Q: What does ML-GW (G₀W₀@HSE06) give for orthorhombic Rb2AsP2 [#69]?
A: The predicted band gap is 1.91 eV.

Q: What does ML-HSE06 hybrid DFT give for trigonal Ce3Ga4P4O21 [#154]?
A: The predicted band gap is 0.45 eV.

Q: What does ML-HSE06 hybrid DFT give for monoclinic Ba7Mn4FeF28 [#4]?
A: The predicted band gap is 2.92 eV.

Task: estimate the ML-G0W0 with spin-orbit coupling result for triclinic NaPTeO5 [#2].
Answer: predicted band gap 6.12 eV